Surrogate-model predictions for known or invented materials (not calculations):

We ran ML-r2SCAN meta-GGA on C5H6BrNO4S (P21/c) (remark: without LO-TO splitting) and found that its highest optical phonon frequency at Γ is 3312 cm^-1.
When BaCa3O4 (Pm-3m) is calculated with ML-DD-r2SCANH with spin-orbit coupling, the estimated E_gap is 5.13 eV.
When RuAl(110)/bixbyite-structured In₂O₃(110) is calculated with ML-r2SCAN+rVV10 with HSE06 band edges, the electron injection barrier is -0.36 eV.
We ran ML-r2SCAN with HSE06 band edges on WRh3 on 6H-SiC(000-1) (remark: this method failed a lab check) and found that its electron injection barrier is 1.02 eV.